# Approximate values from a learned model for real and hypothetical materials

| Formula | Symmetry | Theory | Remark | Result |
|---|---|---|---|---|
| ErNa9O20Ru3V2 | No. 3 | ML-r2SCAN+U | 4f levels left out | estimated band gap 0.46 eV |
| CuInSrTe3 | No. 11 | ML-r2SCAN+rVV10 | - | electron effective mass 0.35 electron masses |